- Li2CaPuCl8 [P-1]: ML-r2SCAN+U+rVV10 distance to the next conduction band of its spin 0.1 eV
- CsAgMnBr4 [P2_1/m]: ML-r2SCAN+U+rVV10 distance to the next conduction band of its spin 0.6 eV
- Tl2NpO6 [Pbcn]: ML-r2SCAN distance to the next conduction band of its spin 0.1 eV
- cesium hexabromouranate(V) [Cc]: ML-r2SCAN+rVV10 distance to the next conduction band of its spin 0.0 eV
- Cs5TlMo2F12 [I4_1/acd]: ML-r2SCAN+U distance to the next conduction band of its spin 0.0 eV
- Cu3LaLu3O3(AsO4)3 [P6_3/m]: ML-r2SCAN+U distance to the next conduction band of its spin 0.3 eV
- Cs3MnBr5 [I4/mcm]: ML-r2SCAN+U+rVV10 distance to the next conduction band of its spin 0.0 eV
- RbSnVSe6 [R3c]: ML-r2SCAN+U+rVV10 distance to the next conduction band of its spin 0.1 eV
- SrFe5OsO11 [R-3c]: ML-r2SCAN+U distance to the next conduction band of its spin 0.0 eV
- Zn3CoN3 [P6_3/m]: ML-r2SCAN distance to the next conduction band of its spin 0.1 eV
- K2VO(P2O7) [Pnma]: ML-r2SCAN+U distance to the next conduction band of its spin 0.0 eV
- Mg2VSb2P4O17 [P2_1/m]: ML-r2SCAN+U distance to the next conduction band of its spin 0.1 eV